Estimates for ideal, clean interfaces

## MgWO4(010)/ScAlO3(110) stack
ML-predicted r²SCAN+rVV10 results
work of separation (WoS): 1.42 J m-2

## film of Tl(0001) on RuO2(101) (rutile type)
ML-predicted r²SCAN+rVV10 results
remark: this method has passed no lab check, and failed one on pairs that react
interfacial cleavage energy: 1.05 J m-2

## AlB2-type YSi2(10-10)/MgGeP2(001) stack
ML-predicted r²SCAN+rVV10 results
remark: this method failed a lab check: work of separation
work of separation (WoS): 1.75 J m-2

## NdCd(110)/Pt(110) stack
ML-predicted r²SCAN+rVV10 results
work of separation (WoS): 4.64 J m-2

## P63/mmc Be(0001) on P4/mmm MnPt(110)
ML-predicted r²SCAN+rVV10 results
work of separation (WoS): 3.78 J m-2

## ThNi2(0001)/Sr3SnO(110) stack
ML-predicted r²SCAN+rVV10 results
work of separation (WoS): 1.9 J m-2

## ThSe(100)/LaRh2(100) stack
ML-predicted r²SCAN+rVV10 results
work of separation (WoS): 2.66 J m-2

## film of Sn(100) on NiGe(210) (MnP type)
ML-predicted r²SCAN+rVV10 results
remark: this method has passed no lab check, and failed one on pairs that react
interfacial cleavage energy: 1.75 J m-2

## Li(110)/TaRu(111) stack
ML-predicted r²SCAN+rVV10 results
work of separation (WoS): 2.83 J m-2

## CoPt(001)/AuI(001) stack
ML-predicted r²SCAN+rVV10 results
remark: this method failed a lab check: work of separation
work of separation (WoS): 0.9 J m-2

## MoC(10-11)/Co2AlSi2(01-11) stack
ML-predicted r²SCAN+rVV10 results
work of separation (WoS): 3.66 J m-2

## Pm-3m CuAu3(111) on Fm-3m Co2MnGe(100)
ML-predicted r²SCAN+rVV10 results
work of separation (WoS): 3.18 J m-2

## Ta2GaC(0001)/LaRu2(100) stack
ML-predicted r²SCAN+rVV10 results
work of separation (WoS): 4.34 J m-2

## I41md TaAs(103) on Fm-3m Fe3Al(111)
ML-predicted r²SCAN+rVV10 results
work of separation (WoS): 2.78 J m-2

## ScNiBi(110)/CdCN2(01-12) stack
ML-predicted r²SCAN+rVV10 results
work of separation (WoS): 1.28 J m-2

## LaPt2(110)/NbTe4(110) stack
ML-predicted r²SCAN+rVV10 results
work of separation (WoS): 1.82 J m-2

## La2TiO5(001)/CuInS2(110) stack
ML-predicted r²SCAN+rVV10 results
work of separation (WoS): 1.29 J m-2

## ScAl3(110)/VB2(10-11) stack
ML-predicted r²SCAN+rVV10 results
work of separation (WoS): 2.87 J m-2

## TaB2(0001)/Mg(10-10) stack
ML-predicted r²SCAN+rVV10 results
work of separation (WoS): 3.27 J m-2

## YPt3(100)/Hf2Si(101) stack
ML-predicted r²SCAN+rVV10 results
work of separation (WoS): 5.01 J m-2

## DyH2(110)/Ba2NF(10-14) stack
ML-predicted r²SCAN+rVV10 results
remark: this method failed a lab check: work of separation
work of separation (WoS): 0.81 J m-2

## Pd20Te7(11-20)/MnIr(110) stack
ML-predicted r²SCAN+rVV10 results
work of separation (WoS): 3.4 J m-2

## Cu2ZnGeSe4(001)/CuScS2(11-20) stack
ML-predicted r²SCAN+rVV10 results
work of separation (WoS): 0.56 J m-2

## Au(100)/Co2Si(101) stack
ML-predicted r²SCAN+rVV10 results
work of separation (WoS): 3.08 J m-2

## PdSi(111)/Ni(100) stack
ML-predicted r²SCAN+rVV10 results
work of separation (WoS): 4.66 J m-2

## Co2MnAl(110)/Bi2O2Se(112) stack
ML-predicted r²SCAN+rVV10 results
remark: this method failed a lab check: work of separation
work of separation (WoS): 1.51 J m-2

## film of TiAl(101) on MoN-ended MoN(11−20) (δ-MoN type)
ML-predicted r²SCAN+rVV10 results
remark: this method has passed no lab check, and failed one on pairs that react
interfacial cleavage energy: 4.23 J m-2

## Ni2In3(10-10)/Ag3PSe4(110) stack
ML-predicted r²SCAN+rVV10 results
remark: this method failed a lab check: work of separation
work of separation (WoS): 1.1 J m-2

## YCo5(0001)/Al(111) stack
ML-predicted r²SCAN+rVV10 results
work of separation (WoS): 4.76 J m-2

## TiGa3(001)/Zr2Ni(110) stack
ML-predicted r²SCAN+rVV10 results
work of separation (WoS): 3.43 J m-2

## Ir4Si5(001)/Sb2TeSe2(0001) stack
ML-predicted r²SCAN+rVV10 results
remark: this method failed a lab check: work of separation
work of separation (WoS): 0.81 J m-2

## Pt5Se4(001)/Ge(110) stack
ML-predicted r²SCAN+rVV10 results
remark: this method failed a lab check: work of separation
work of separation (WoS): 1.23 J m-2